Ag2CdGeSe4 in I-42m, at 300 K; ML-DFT-r2SCAN; isotopically pure lattice thermal conductivity: 0.55 W/m·K
CaTiAgGeF11 in P21/c; ML-r²SCAN, quasi-harmonic to first order; mean linear thermal expansion coefficient at 300 K from r2SCAN: 23.4 10⁻⁶/K